formula	space group	method	longitudinal speed of sound [km/s]
LaAuGe2	Cmcm	ML-DFT-r2SCAN	3.91
rhombohedral Al7Au2La3	R-3m	ML-DFT-r2SCAN	4.88
CaTl2P2	P63/mmc	ML-r2SCAN+rVV10	3.70
hexagonal Ag2ZnTeSe	P-62m	ML-r2SCAN+rVV10	3.34
cubic ErS	Fm-3m	ML-DFT-r2SCAN	4.60
hexagonal AgBeAs	P6_3/mmc	ML-DFT-r2SCAN	4.26
trigonal Pt2PdSrSi2	P-3m1	ML-DFT-r2SCAN	4.30
trigonal IrAgFeGa4Ba4	P3m1	ML-DFT-r2SCAN	2.94
monoclinic TiDy2O5	P2_1/c	ML-r2SCAN+U	5.25
cubic Ga3NbBa	Pm-3m	ML-DFT-r2SCAN	4.54
RhAu8	I4/mmm	ML-DFT-r2SCAN	3.21
cubic IrY	Pm-3m	ML-DFT-r2SCAN	4.09
hexagonal In2Ru3	P6_3/mmc	ML-DFT-r2SCAN	4.91
triclinic CuCa2P2O8	P-1	ML-DFT-r2SCAN	6.13
Rh8Pt	I4/mmm	ML-DFT-r2SCAN	5.96
Ir5Co4Ru	P4/mmm	ML-DFT-r2SCAN	5.45
orthorhombic NaGd	Cmcm	ML-DFT-r2SCAN	2.72
tetragonal CuNiNb	I4/mmm	ML-DFT-r2SCAN	5.55
hexagonal Zn2CuMg3Y3	P-62m	ML-DFT-r2SCAN	4.74
orthorhombic Pd3Ag3Co	Pmmm	ML-DFT-r2SCAN	4.26
rhombohedral Zn3PdCa2	R-3m	ML-DFT-r2SCAN	4.41
hexagonal AlFe6Sb2	P-62m	ML-DFT-r2SCAN	4.56
tetragonal TaSb2Mo2	I4/mcm	ML-DFT-r2SCAN	3.93
tetragonal Pd5SrCaAs2	P4/mmm	ML-DFT-r2SCAN	4.10